Estimates from a network trained on simulations (not simulated directly).

Compound; Functional; Remark; Work of separation W_sep [J/m²]
W(110) on ZnO(10−10) (wurtzite structure); ML-r2SCAN+rVV10; this method failed a lab check; 2.40